P213 RuSi(100) on R-3m Bi2GeTe4(0001) by ML-r2SCAN+rVV10 => interface dipole (ID) 0.15 eV